{"compound": "Mo(110) contact to ML GaSe", "method": "ML-r2SCAN+rVV10", "work of adhesion W_adh for rigid separation [J m⁻²]": 1.4}